Please note that all values here are machine-learned estimates of the indicated method's results, not actual calculations or measurements. Some random noise has been added.

According to estimated r2SCAN, the interfacial segregation energy for a single Ag interstitial at an interface site in the amorphous Y0.9Hf0.1O1.55/SiGe3(001) stack (remark: an idealized interface; a learned potential made the glass) equals -1.7 eV.
In this work, the incremental interstitial binding energy for interstitial F held at a vacancy decorated with two As on adjacent substitutional sites in germanium (remark: all defects neutral) at the estimated HSE06 level is about 1.73 eV.
Our estimated r2SCAN estimate of the interface segregation energy for an extra Nb atom between lattice sites in the interfacial region of Gd5Si3 (relaxed from COD 1533596)/Si(111) (remark: an idealized interface) is about -1.5 eV.
The predicted pairing energy (isolated neutral defects minus neutral pair, positive if bound) for a single Sb atom replacing Ge adjacent to one Pd atom in place of a host Ge atom in SiGe (F-43m), using estimated HSE06, is 1.7 eV.
If you need the neutral-pair binding energy for substitutional Au on the Ge site and the Sc_Si substitutional defect in adjacent positions in the SiGe, ordered as zinc blende (the real alloy is random) lattice, estimated HSE06 gives 1.16 eV.
When a single TeMg3V defect in germanium is treated with estimated HSE06, the total binding energy (fully separated minus clustered, neutral charge states throughout) is 5.0 eV.
With estimated HSE06, the neutral-pair binding energy (positive when the pair is more stable than its separate neutral parts) for a complex of one N atom in place of a host Se atom and an adsorbed B atom at nearest-neighbour separation in monolayer WSe2 is 2.2 eV.
Applied to LaCu2 (relaxed from COD 1524225) on SiGe(001) with the Pd_i defect at the interface (remark: an idealized interface), estimated r2SCAN gives the best-site segregation energy as -2.4 eV.
Evaluating the best-site segregation energy for the Ga_Si substitutional defect at the interface of Os on Si(110) (remark: an idealized interface) with estimated r2SCAN gives about -0.9 eV.
We consider the As_Ge substitutional defect next to a single Cl interstitial in Ge (Fd-3m), for which the estimated HSE06 binding energy (energy released when two neutral defects form a neutral pair) is 1.0 eV.
